These calculated values have been blurred a little, so none is exact

{"compound": "monoclinic HfO2", "system": "1NN complex of the C_O substitutional defect with substitutional Nb on the Hf site", "method": "approximate HSE06", "thermodynamic charge transition level (-1/-2) from the valence band [eV]": 5}
{"compound": "α-Al2O3", "system": "one C atom in place of a host O atom paired with a single F atom replacing O at nearest-neighbour distance", "method": "approximate HSE06", "remark": "C_O–F_O(-1) has rearranged away from the named sites", "thermodynamic charge transition level (0/-1) from the valence band [eV]": 4.38}
{"compound": "4H-SiC", "system": "one Be atom in place of a host Si atom in the first coordination shell of Mg at a site normally held by Si", "method": "approximate HSE06", "transition level above valence band (-1/-2) [eV]": 0.88}
{"compound": "α-quartz SiO2", "space_group": "P3221", "system": "complex of C replacing an O atom and Sn on the Si site", "method": "approximate HSE06", "0/-1 level, VBM-referenced [eV]": 4.66}
{"compound": "β-Si3N4", "system": "vacant silicon site", "method": "approximate HSE06", "remark": "v_Si can rearrange into a lower defect", "thermodynamic charge transition level (0/-1) from the valence band [eV]": 1.02}
{"compound": "wurtzite ZnO", "system": "nearest-neighbour configuration of the Li-on-Zn substitution and a single Na atom replacing Zn", "method": "approximate HSE06", "ε(-1/-2) above the valence band maximum [eV]": 1.14}
{"compound": "wurtzite GaN", "system": "C on the N site next to Ge substituting for Ga", "method": "approximate HSE06", "ε(+1/0) − E_V [eV]": 0.52}